ML-r2SCAN+U and HSE06 predicts that Ba2YMoO6 (P2_1/c, No. 14) has a static relative permittivity of 33.9.

ML-r2SCAN predicts that Li5HfInN4 (P-4, No. 81) has a static relative permittivity of 12.5.

ML-r2SCAN predicts that Be3CdHg12S16 (P-1, No. 2) has a static relative permittivity of 20.0.

ML-r2SCAN gives EuY2TaO7 (Cmcm, No. 63) a static relative permittivity of 26.1.

ML-r2SCAN gives Y3Zr4W2SeO17 (R-3, No. 148) a static relative permittivity of 30.4.

ML-r2SCAN+U, with HSE06's ε∞ predicts that Co3Ta2O8 (I41/a) has a static relative permittivity of 26.5.

ML-r2SCAN+rVV10 and HSE06 gives C6H12MnN8O2 (C2/c, No. 15) a static relative permittivity of 4.26.

ML-r2SCAN and r2SCAN+rVV10 gives BaAg2GeSe3S (P1, No. 1) a static relative permittivity of 12.2.

ML-r2SCAN and r2SCAN+rVV10 gives BiAl2GaS6 (P2_1/m, No. 11) a static relative permittivity of 14.0.

ML-r2SCAN and PBEsol+U predicts that Li4CrP2S7 (C2) has a static relative permittivity of 11.8.

ML-r2SCAN and HSE06 predicts that Na2LiAcTl2F10 (P2_1/c, No. 14) has a static relative permittivity of 11.7.

ML-r2SCAN gives ordered Sr0.5Ca1.5Si (Pmc2_1, No. 26) a static relative permittivity of 25.7.

ML-r2SCAN predicts that Na3NbGaBi2IO8 (P4/mmm) has a static relative permittivity of 37.2.

ML-r2SCAN0 predicts that Sc3GaO6 (R-3, No. 148) has a static relative permittivity of 13.3.

ML-r2SCAN predicts that Li5AlH2F6 (P4_332, No. 212) has a static relative permittivity of 6.25.

ML-r2SCAN gives SrSc2S4 (Pnma, No. 62) a static relative permittivity of 16.9.

ML-r2SCAN and r2SCAN+rVV10 predicts that AgBiO2 (P2_1/m, No. 11) has a static relative permittivity of 20.9.

ML-r2SCAN gives NaAuHfO3 (Imma, No. 74) a static relative permittivity of 12.9.

ML-r2SCAN gives NbGa26As27 (F-43m, No. 216) a static relative permittivity of 14.2.

ML-r2SCAN+rVV10, with HSE06's ε∞ predicts that Sc4S4(S2)3 (C2/m, No. 12) has a static relative permittivity of 12.2.

ML-r2SCAN gives Cs2Cd2O3 (C2/m, No. 12) a static relative permittivity of 12.3.

ML-r2SCAN and HSE06 gives YPdTeO6 (P-31c, No. 163) a static relative permittivity of 12.6.

ML-r2SCAN and r2SCAN+rVV10 predicts that SrCa2Zr3S3O6 (P1, No. 1) has a static relative permittivity of 18.6.

ML-r2SCAN predicts that Be5AlSi5N11 (Cc) has a static relative permittivity of 8.4.